Within ML-DFT-HSE06, Mg2CaBr6 (space group P-31m) is found to have an estimated band gap of 5.7 eV.
the PbBrF(001)/Zr3GeO8(001) heterojunction was studied in ML-r²SCAN+rVV10 with HSE06 band edges, where its valence offset (film less substrate) equals 1.1 eV.
Within ML-DFT-r2SCAN, the (112) surface plane of URhSi (space group Pnma, No. 62) is found to have a work function of 3.6 eV.
Sr3MgMn3Mo2O12F3 (space group Cm, No. 8) was studied in ML-r²SCAN+U, where its estimated band gap equals 1.8 eV.